Machine-learning estimates, not calculations

## monoclinic HfO2, Mn substituting for Hf paired with a single C atom replacing O at nearest-neighbour distance
ML-HSE06 results
binding energy evaluated at mid-gap: 3.25 eV